Surrogate-model predictions

Task: estimate the ML-predicted r2SCAN+rVV10 result for P-3m1 TiSe2(0001) on I4/mmm Na2HgO2(110) (remark: this method failed a lab check: work of separation).
Answer: work of separation per unit area 0.3 J/m^2

Q: What does ML-predicted r2SCAN+rVV10 give for the Fe(110)–CrB-type YSi(010) interface (remark: this method has passed no lab check, and failed one on pairs that react)?
A: The interface separation energy is 2.67 J/m^2.

Task: estimate the ML-predicted r2SCAN+rVV10 result for Fd-3m CoAl2O4(100)/P21/c Pb2O3(10-1).
Answer: work of separation per unit area 1.44 J/m^2

Task: estimate the ML-predicted r2SCAN+rVV10 result for Pa-3 PtAs2(110)/P21/m TiS3(001).
Answer: work of separation per unit area 0.48 J/m^2

Q: What does ML-predicted r2SCAN+rVV10 give for Im-3m W(100)/P212121 BaGeO3(001) (remark: this method failed a lab check: work of separation)?
A: The work of separation per unit area is 1.24 J/m^2.

Q: What does ML-predicted r2SCAN+rVV10 give for the Ir(001)–caesium chloride-type RuSi(110) interface (remark: this method has passed no lab check, and failed one on pairs that react)?
A: The interface separation energy is 4.71 J/m^2.

Q: What does ML-predicted r2SCAN+rVV10 give for P6/mmm NbAu2(10-10)/P63/mmc Zr(0001)?
A: The work of separation per unit area is 4.75 J/m^2.

Q: What does ML-predicted r2SCAN+rVV10 give for Fm-3m Au(111) on I4/mcm Ta2Si(101)?
A: The work of separation per unit area is 3.16 J/m^2.

Q: What does ML-predicted r2SCAN+rVV10 give for P-6m2 TaN(11-20)/R3c BiFeO3(11-20) (remark: this method failed a lab check: work of separation)?
A: The work of separation per unit area is 3.12 J/m^2.

Q: What does ML-predicted r2SCAN+rVV10 give for I-42d SiO2(001)/P4/nmm SmSF(001)?
A: The work of separation per unit area is 1.28 J/m^2.

Q: What does ML-predicted r2SCAN+rVV10 give for Cmcm ZrGe2(001)/P3121 BeF2(10-11) (remark: this method failed a lab check: work of separation)?
A: The work of separation per unit area is 0.64 J/m^2.

Task: estimate the ML-predicted r2SCAN+rVV10 result for P-6m2 WC(11-20) on Pnma TlAgTe(101) (remark: this method failed a lab check: work of separation).
Answer: work of separation per unit area 1.77 J/m^2

Q: What does ML-predicted r2SCAN+rVV10 give for F-43m GaAs(110)/Fm-3m Li2Te(111)?
A: The work of separation per unit area is 0.36 J/m^2.

Task: estimate the ML-predicted r2SCAN+rVV10 result for P63/mmc C(0001)/P63/mmc AlTi4N3(0001).
Answer: work of separation per unit area 2.14 J/m^2

Q: What does ML-predicted r2SCAN+rVV10 give for Fd-3m YNi2(110)/P2/c Lu2WO6(001) (remark: this method failed a lab check: work of separation)?
A: The work of separation per unit area is 2.75 J/m^2.

Q: What does ML-predicted r2SCAN+rVV10 give for Fm-3m Cu(110)/Pm-3m NiAl(111)?
A: The work of separation per unit area is 3.89 J/m^2.

Task: estimate the ML-predicted r2SCAN+rVV10 result for Fm-3m Ir(111)/R-3c IrF3(10-14) (remark: this method failed a lab check: work of separation).
Answer: work of separation per unit area 2.72 J/m^2

Task: estimate the ML-predicted r2SCAN+rVV10 result for Pm-3m BaNbO3(100)/P4/mbm YB4(100).
Answer: work of separation per unit area 2.59 J/m^2

Task: estimate the ML-predicted r2SCAN+rVV10 result for R-3m Sr3P2O8(0001)/R-3c Al2O3(01-12).
Answer: work of separation per unit area 1.26 J/m^2

Task: estimate the ML-predicted r2SCAN+rVV10 result for Pm-3m TiTc(100)/Fm-3m Co2MnGe(100).
Answer: work of separation per unit area 5.58 J/m^2

Task: estimate the ML-predicted r2SCAN+rVV10 result for Im-3m Na(100) on Pnma Ni2Ge(100).
Answer: work of separation per unit area 1.37 J/m^2

Q: What does ML-predicted r2SCAN+rVV10 give for P63/mmc Hf(10-10)/P4/nmm LaSF(001) (remark: this method failed a lab check: work of separation)?
A: The work of separation per unit area is 1.84 J/m^2.

Task: estimate the ML-predicted r2SCAN+rVV10 result for Im-3m Ta(110)/P42/mnm Ti2N(110).
Answer: work of separation per unit area 3.75 J/m^2

Task: estimate the ML-predicted r2SCAN+rVV10 result for I41/amd YSi2(101)/P42/mnm SnO2(100) (remark: this method failed a lab check: work of separation).
Answer: work of separation per unit area 2.68 J/m^2